Values estimated by a neural network for possibly hypothetical materials

When La3Al3Ag6Sn3Os2 [C2/m] is calculated with ML-r²SCAN, the Drude plasma energy ħΩ_p is 3.02 eV.